Machine-learning estimates, not calculations

## Pm-3m VIr₃(110) on top of Fd-3m LaNi₂(100)
surrogate r2SCAN+rVV10 results
work of separation: 4.09 J m-2

## Cu(001) coating on WB(112)
surrogate r2SCAN+rVV10 results
remark: this method has passed no lab check, and failed one on pairs that react
work of separation: 3.65 J m-2

## Pnma CoB(001) on top of R-3m RbYS₂(0001)
surrogate r2SCAN+rVV10 results
remark: this method failed a lab check: work of separation
work of separation: 0.42 J m-2

## P2₁/m Pt₆Si₅(001) on top of P6₃mc AlN(0001)B
surrogate r2SCAN+rVV10 results
remark: this method failed a lab check: work of separation
work of separation: 2.53 J m-2

## I4/mcm TiSb₂(101) on top of P6₃/mmc AuSn(10-10)
surrogate r2SCAN+rVV10 results
work of separation: 1.12 J m-2

## Pm-3m SrHg(100) on top of Fm-3m Au(110)
surrogate r2SCAN+rVV10 results
work of separation: 2.61 J m-2

## Fm-3m PtSn2(111) on Pm-3m YbIn(111)
surrogate r2SCAN+rVV10 results
work of separation: 1.67 J m-2

## Fm-3m Na2Se(111) on Fm-3m Xe(110)
surrogate r2SCAN+rVV10 results
work of separation: 0.12 J m-2

## Fd-3m HfMo₂(111) on top of Fm-3m Cs₂GeF₆(111)
surrogate r2SCAN+rVV10 results
remark: this method failed a lab check: work of separation
work of separation: 0.92 J m-2

## P-3m1 ZrSe2(0001) on F-43m CdTe(110)
surrogate r2SCAN+rVV10 results
work of separation: 0.21 J m-2

## Fm-3m Al(100) on top of Cmcm YSi(001)
surrogate r2SCAN+rVV10 results
work of separation: 1.69 J m-2

## P4/mmm FePt(100) on top of Fm-3m BaO(100)
surrogate r2SCAN+rVV10 results
remark: this method failed a lab check: work of separation
work of separation: 0.99 J m-2

## Pm-3m NbRh3(111) on P-62m TaN(11-20)
surrogate r2SCAN+rVV10 results
work of separation: 3.18 J m-2

## R-3m NaLuS2(10-14) on I41/a BaMoO4(112)
surrogate r2SCAN+rVV10 results
work of separation: 0.83 J m-2

## Fm-3m Ir(111) on P42/mnm MoO2(100)
surrogate r2SCAN+rVV10 results
work of separation: 2.23 J m-2

## Pm-3m ScPd₃(100) on top of Fm-3m LaSe(100)
surrogate r2SCAN+rVV10 results
work of separation: 2.39 J m-2